{"formula": "KCdF3", "sg": "Pnma", "xc": "ML-r²SCAN + SOC", "valence spin splitting coefficient α [eV Å]": 0.0000}
{"formula": "H6TeSe6", "sg": "P2_1/c", "xc": "ML-r²SCAN + SOC", "valence spin splitting coefficient α [eV Å]": 0.0000}
{"formula": "C14H22N2VO4Te4", "sg": "P-1", "xc": "ML-r²SCAN + SOC", "valence spin splitting coefficient α [eV Å]": 0.0000}
{"formula": "SbPSe3", "sg": "I-4", "xc": "ML-r²SCAN + SOC", "valence spin splitting coefficient α [eV Å]": 0.3095}